Machine-learning estimates for known or invented materials (not first-principles results).

We ran ML-r2SCAN+rVV10 on a (111)-oriented orthorhombic Sr3SnS4 surface in Pmmm and found that its ionization potential is 4.03 eV. When the (001) surface of Mg2Ge in Pnma is calculated with ML-DFT (r2SCAN), the work function is 3.58 eV. When TlFe3S2 in P21/c is calculated with ML-hybrid DFT (HSE06), the estimated band gap is 0.18 eV. When Rh(111) deposited on SnO2(100) is calculated with ML-r2SCAN+rVV10 (remark: this method failed a lab check), the work of separation is 1.75 J/m². We ran ML-DFT (r2SCAN) on HgCrAsO in P4/nmm and found that its shear modulus is 15.5 GPa. When triclinic C19H13ClN2 in P-1 is calculated with ML-r2SCAN+rVV10, the mean electron mass is 6.2 electron masses. When the Fe(100) (Im-3m)/CaSe(100) (Fm-3m) contact is calculated with ML-r2SCAN+rVV10 with HSE06 band edges (remark: this method failed a lab check), the electron barrier is 0.49 eV. When a (31-1)-oriented monoclinic Co3FeSe4 surface in Cm is calculated with ML-DFT (r2SCAN), the surface energy is 0.43 J/m². When In0.8125Al0.1875As/In0.6875Al0.3125As0.875Sb0.125 on AlP0.4375Sb0.5625(001) is calculated with ML-HSE06+SOC (remark: this method failed a lab check), the hole barrier from the first layer into the second is -0.11 eV. We ran ML-DFT (r2SCAN) on orthorhombic Zr3O3N2 in Cmc21 and found that its static permittivity is 18.7. When trigonal SmLaIn2O6 in P31m is calculated with ML-r2SCAN+rVV10, the bulk modulus is 157 GPa. We ran ML-r2SCAN and r2SCAN+rVV10 on monoclinic In8Ag8Hg8Te21S3 in C2/m and found that its static permittivity is 16.4.